Estimates for ideal, clean interfaces

Au(111) on WO3(010) (monoclinic tungsten trioxide structure) was studied in estimated r2SCAN+rVV10 (remark: this method failed a lab check: a work of adhesion's change between two substrates), where its ideal work of separation (W_sep) equals 0.4 J/m^2.

SrWO4(001) covered by CaCN2(01-12) was studied in estimated r2SCAN+rVV10, where its separation work equals 0.7 J/m^2.

Sr2NBr(10-14) covered by Ar(111) was studied in estimated r2SCAN+rVV10, where its separation work equals 0.1 J/m^2.

RbLuO2(10-14) covered by CsS(101) was studied in estimated r2SCAN+rVV10, where its separation work equals 0.4 J/m^2.

Within estimated r2SCAN+rVV10, TiAlN2(110) [rock salt (100)] covered by CrB(111) is found to have a separation work of 2.2 J/m^2.

Within estimated r2SCAN+rVV10, SnS(100) covered by V6Si5(011) (remark: this method failed a lab check: work of separation) is found to have a separation work of 1.4 J/m^2.

Within estimated r2SCAN+rVV10, La4Ti3O12(0001) covered by WS2(0001) is found to have a separation work of 0.5 J/m^2.

Within estimated r2SCAN+rVV10, MgPSe3(0001) covered by hexagonal Co(0001) (remark: this method failed a lab check: work of separation) is found to have a separation work of 1.4 J/m^2.

Within estimated r2SCAN+rVV10, YH2(111) covered by Al(100) is found to have a separation work of 1.5 J/m^2.

Within estimated r2SCAN+rVV10, Ti2O(0001) covered by Sc5Ge3(10-10) is found to have a separation work of 3.6 J/m^2.

Within estimated r2SCAN+rVV10, Pm-3m BaMoO3(100) on Pnma Sb2Se3(101) (remark: this method failed a lab check: work of separation) is found to have a separation work of 0.8 J/m^2.

PbBrF(001) covered by CdSnAs2(110) was studied in estimated r2SCAN+rVV10, where its separation work equals 0.3 J/m^2.